crystal  symmetry  theory  predicted Eg [eV]
orthorhombic Sn3TeS2  Pnma, #62  ML-r²SCAN+rVV10  0.70
triclinic Na12V4O15(O2)  P1, #1  ML-r2SCAN  3.22
Re2BrCl7  P2/c  ML-r²SCAN+rVV10  1.39
Al20CoB3  P6322  ML-r2SCAN  0.00